Surrogate-model predictions (not first-principles results):

a-Si<sub>61</sub>N<sub>26</sub>C<sub>13</sub> (2.881 g/cm3); ML-r2SCAN+rVV10 (remark: a learned potential made the glass); formation energy relative to the pure elements -0.30 eV/atom
a-Ge<sub>60</sub>Se<sub>40</sub>; ML-r2SCAN+rVV10 (remark: a learned potential made the glass); formation energy relative to the pure elements -0.03 eV/atom
amorphous Al37Zr33Nb30 oxide; ML-r2SCAN+rVV10 (remark: a learned potential made the glass); formation energy relative to the pure elements -3.24 eV/atom
a-Sr<sub>0.72</sub>Mg<sub>0.28</sub>O<sub>0.49</sub>N<sub>0.34</sub>; ML-r2SCAN+rVV10 (remark: a learned potential made the glass); formation energy relative to the pure elements -1.88 eV/atom
amorphous Si93La7 oxynitride with 19% N; ML-r2SCAN+rVV10 (remark: a learned potential made the glass); formation energy relative to the pure elements -2.59 eV/atom
a-In<sub>43</sub>Ge<sub>21</sub>Se<sub>36</sub> (at.%); ML-r2SCAN+rVV10 (remark: a learned potential made the glass); formation energy relative to the pure elements -0.29 eV/atom
amorphous Bi33In13Se44Al10; ML-r2SCAN+rVV10 (remark: a learned potential made the glass); formation energy relative to the pure elements -0.40 eV/atom
amorphous Si26Ge14S58Te2; ML-r2SCAN+rVV10 (remark: a learned potential made the glass); formation energy relative to the pure elements -0.47 eV/atom
amorphous Cr91Bi4P5; ML-DFT-r2SCAN (remark: a learned potential made the glass); formation energy relative to the pure elements 0.39 eV/atom
a-(In<sub>2</sub>O<sub>3</sub>)<sub>0.488</sub>(SiO<sub>2</sub>)<sub>0.374</sub>(B<sub>2</sub>O<sub>3</sub>)<sub>0.138</sub>; ML-r2SCAN+rVV10 (remark: a learned potential made the glass); formation energy relative to the pure elements -2.20 eV/atom
amorphous Si₃₁.₈Ca₇.₅Al₂.₅O₂₄.₄N₃₃.₇; ML-r2SCAN+rVV10 (remark: a learned potential made the glass); formation energy relative to the pure elements -1.93 eV/atom
a-Ge<sub>22</sub>As<sub>32</sub>P<sub>18</sub>Te<sub>28</sub> (at.%); ML-r2SCAN+rVV10 (remark: a learned potential made the glass); formation energy relative to the pure elements 0.11 eV/atom
a-Ge<sub>4</sub>Si<sub>57</sub>Sb<sub>39</sub> (at.%); ML-r2SCAN+rVV10 (remark: a learned potential made the glass); formation energy relative to the pure elements 0.22 eV/atom
amorphous Ni78Sr16Ba6 oxynitride with 15% N; ML-r2SCAN+rVV10 (remark: a learned potential made the glass); formation energy relative to the pure elements -1.44 eV/atom
a-Si<sub>68</sub>C<sub>23</sub>H<sub>9</sub> (2.205 g/cm3); ML-r2SCAN+rVV10 (remark: a learned potential made the glass); formation energy relative to the pure elements 0.27 eV/atom
a-(ZnO)<sub>0.586</sub>(SnO<sub>2</sub>)<sub>0.309</sub>(Al<sub>2</sub>O<sub>3</sub>)<sub>0.066</sub>(Y<sub>2</sub>O<sub>3</sub>)<sub>0.039</sub>; ML-r2SCAN+rVV10 (remark: a learned potential made the glass); formation energy relative to the pure elements -2.01 eV/atom
amorphous In56Zn38Ge6 oxide; ML-r2SCAN+rVV10 (remark: a learned potential made the glass); formation energy relative to the pure elements -1.70 eV/atom
amorphous Ti43Bi22Zr18Sc17 oxide; ML-r2SCAN+rVV10 (remark: a learned potential made the glass); formation energy relative to the pure elements -3.08 eV/atom
a-Sc<sub>0.49</sub>Ca<sub>0.27</sub>B<sub>0.24</sub>O<sub>1.03</sub>N<sub>0.23</sub>; ML-r2SCAN+rVV10 (remark: a learned potential made the glass); formation energy relative to the pure elements -3.04 eV/atom
amorphous Si76Al16Sr8 oxynitride with 18% N; ML-r2SCAN+rVV10 (remark: a learned potential made the glass); formation energy relative to the pure elements -2.65 eV/atom
amorphous Si79Al12Ca9 oxynitride with 74% N; ML-r2SCAN+rVV10 (remark: a learned potential made the glass); formation energy relative to the pure elements -1.60 eV/atom
amorphous Y66Si23H11 at 2.728 g/cm³; ML-r2SCAN+rVV10 (remark: a learned potential made the glass); formation energy relative to the pure elements -0.29 eV/atom
a-(ZnO)<sub>0.56</sub>(GeO<sub>2</sub>)<sub>0.25</sub>(WO<sub>3</sub>)<sub>0.19</sub>; ML-r2SCAN+rVV10 (remark: a learned potential made the glass); formation energy relative to the pure elements -1.83 eV/atom
a-As<sub>48</sub>S<sub>52</sub> (at.%); ML-r2SCAN+rVV10 (remark: a learned potential made the glass); formation energy relative to the pure elements -0.04 eV/atom